Estimated by a model fitted to DFT

α-Al2O3, 1NN complex of one Li atom in an interstitial position with one N atom in an interstitial position
functional: ML-estimated HSE06
pair binding energy (Li_i(+1) + N_i(0) → Li_i–N_i(+1)): 0.34 eV

β-Ga2O3, copper atom at an interstitial site beside sulfur at an oxygen site
functional: ML-HSE06
binding energy (positive if they attract) (S_O(0) + Cu_i(+2) → S_O–Cu_i(+2)): 0.28 eV

monoclinic HfO2, nearest-neighbour pair of a single Li interstitial and F substituting for O
functional: estimated HSE06
energy gain upon F_O(+1) + Li_i(-1) → F_O–Li_i(0): 0.62 eV

β-Si3N4, one Hf atom in place of a host Si atom paired with the Li_Si substitutional defect at nearest-neighbour distance
functional: estimated HSE06
binding energy with the Fermi level at the conduction band's bottom: -1.31 eV